{"compound": "(010) Nb3WMo2B4 surface", "space_group": "Amm2, #38", "method": "ML-DFT (r2SCAN)", "specific surface energy [J m⁻²]": 3.47}
{"compound": "Nb6PdPt", "space_group": "Pm-3", "method": "ML-DFT (LDA)", "estimated E_gap [eV]": 0.00}
{"compound": "Li4Mg3CdH12", "space_group": "P21/c, #14", "method": "ML-DFT (r2SCAN)", "shear modulus G [GPa]": 31.6}
{"compound": "Y2Al2GeSi", "space_group": "Amm2", "method": "ML-DFT (r2SCAN)", "direction-averaged coefficient of linear thermal expansion (CLTE) at 300 K [ppm/°C]": 12.0}
{"compound": "Hf4Mn3RuSi4", "space_group": "I4/mmm, #139", "method": "ML-DFT (r2SCAN)", "shear modulus G [GPa]": 102}
{"compound": "In0.3125Ga0.6875As0.375Sb0.625/In0.1875Al0.125Ga0.6875Sb on In0.75Al0.25As(001)", "method": "ML-HSE06 with spin–orbit coupling", "remark": "this method failed a lab check", "hole barrier from In0.3125Ga0.6875As0.375Sb0.625 into In0.1875Al0.125Ga0.6875Sb [eV]": -0.22}
{"compound": "SrTa2Se4", "space_group": "Pbcm, #57", "system": "temperature: 300", "method": "ML-DFT (r2SCAN)", "lattice contribution to the thermal conductivity at 300 K (directional average, single isotope per element, r2SCAN + BTE) [W/m-K]": 5.0}
{"compound": "Mn3HgN", "space_group": "Pm-3m, #221", "method": "ML-DFT (r2SCAN)", "bulk modulus K [GPa]": 119}
{"compound": "KRb12Tl2I15", "space_group": "R3, #146", "method": "ML-r2SCAN+rVV10", "estimated E_gap [eV]": 3.96}
{"compound": "C11H20N2O", "space_group": "P21, #4", "system": "N interstitial migration, ion charge: 2, path: the easiest", "method": "ML-HSE06 on a learned potential's paths", "diffusion energy barrier [eV]": 0.70}
{"compound": "LiSr2ReN4", "space_group": "P21/m, #11", "system": "Li vacancy", "method": "ML-r2SCAN with HSE06 band edges", "remark": "further charges may be stable", "(0/-) CTL above the VBM [eV]": 0.62}
{"compound": "InGaP2(001)/Pd5In3 interface", "method": "ML-DFT (r2SCAN)", "interfacial energy [J m⁻²]": 0.73}
{"compound": "amorphous As-Te-Ge (36 at.% Te and 22 at.% Ge, balance As)", "method": "ML-r2SCAN+rVV10", "remark": "a learned potential made the glass", "energy of formation from the elements [eV per atom]": 0.09}
{"compound": "TiN(001) deposited on ZnTiO3(0001)", "method": "ML-r2SCAN+rVV10", "remark": "this method failed a lab check", "separation work [J m⁻²]": 1.07}
{"compound": "hafnium (Hf)", "space_group": "P63/mmc, #194", "system": "dilute limit of Cu doping", "method": "ML-DFT (r2SCAN)", "solution enthalpy referenced to the pure solute element [eV]": 0.66}
{"compound": "Cu(110)/LaAgOTe(001) [P4/nmm] interface", "method": "ML-r2SCAN+rVV10 with HSE06 band edges", "remark": "this method failed a lab check", "Schottky barrier to the conduction band [eV]": 1.40}
{"compound": "Cu2CdGeTe2S2", "space_group": "C2, #5", "system": "Li incorporated on the Cd sublattice", "method": "ML-r2SCAN with HSE06 band edges", "remark": "further charges may be stable", "(0/-) CTL above the VBM [eV]": 0.04}
{"compound": "Sr3Si6O9N4", "space_group": "P3, #143", "system": "at 300 K", "method": "ML-DFT (r2SCAN)", "lattice thermal conductivity without isotope scattering [W/m-K]": 2.09}
{"compound": "P-6m2 NbN(10-12) on Fdd2 Sr3P4(010)", "method": "ML-r2SCAN+rVV10 with HSE06 band edges", "remark": "this method failed a lab check", "Schottky barrier to the conduction band [eV]": 0.48}
{"compound": "TiSnO4", "space_group": "P2/c, #13", "method": "ML-DFT (r2SCAN)", "total (electronic + ionic) dielectric constant": 27.7}
{"compound": "BaRa3Sr4Y4Ta4O24", "space_group": "P-1", "method": "ML-DFT (r2SCAN)", "hole effective mass [m0]": 3.9}
{"compound": "Si3Ge(112) [diamond structure (110)]/cubic GeTe(100) junction, lattice match 2", "method": "ML-r2SCAN+rVV10 with HSE06 band edges", "hole barrier from Si3Ge into GeTe [eV]": -0.52}
{"compound": "amorphous As35Ge29S10Se26", "method": "an ML model of a learned potential", "mass density (ρ) [g cm⁻³]": 4.33}
{"compound": "Co2Ni2Rh", "space_group": "C2/m, #12", "method": "ML-DFT (r2SCAN)", "plasma frequency [eV]": 5.68}
{"compound": "Ga2AsSb(001)/MgPd interface", "method": "ML-DFT (r2SCAN)", "interfacial energy [J m⁻²]": 0.52}
{"compound": "SrEr2S4", "space_group": "Pnma, #62", "method": "ML-DFT (r2SCAN)", "remark": "without LO-TO splitting", "highest optical phonon frequency at Γ [cm-1]": 341}
{"compound": "crystalline Ta3Y on amorphous Al2O3", "method": "ML-DFT (r2SCAN)", "remark": "a learned potential made the glass", "rigid work of separation [J m⁻²]": 3.80}
{"compound": "amorphous Al2O3 with a crystalline Ni3MoN4 overlayer", "method": "ML-DFT (r2SCAN)", "remark": "a learned potential made the glass; this method failed a lab check", "EWF [eV]": 4.24}
{"compound": "Ga2AsSb(110)/V2AlC interface", "method": "ML-r2SCAN with HSE06 band edges", "remark": "this method failed a lab check", "Schottky barrier to the conduction band [eV]": -0.04}
{"compound": "(0001) MgAu2Ga surface", "space_group": "P63/mmc, #194", "method": "ML-r2SCAN+rVV10", "WF [eV]": 3.68}
{"compound": "Co(0001) deposited on B-terminated MgB2(0001)", "method": "ML-r2SCAN+rVV10", "remark": "this method failed a lab check", "separation work [J m⁻²]": 5.18}
{"compound": "RaAgPaS4", "space_group": "Imma, #74", "method": "ML-r2SCAN+rVV10", "average electron effective mass [m0]": 7.9}